# Surrogate-model predictions for possibly hypothetical materials (not simulated directly)

Calculations on a (100) slab of tetragonal BaAuGaSe3 in P4/mcc with ML-r²SCAN+rVV10 yield a valence band maximum below the vacuum level of 5.53 eV.